ZrFePb2O6 (#225); ML-r2SCAN+U; largest sphere-integrated spin magnetic moment: 3.9 μ_B
TiNbSi (Pnma); ML-r2SCAN meta-GGA; interband ε_2 at 1.25 eV: 30
GaCoCaSrO5 (#5), calculated at 300 K; ML-r2SCAN+U; volumetric heat capacity at constant volume: 2.6 MJ/(m³ K)
La3SrSbSe4 (#2); ML-r2SCANh; net spin moment: 0.00 μ_B/atom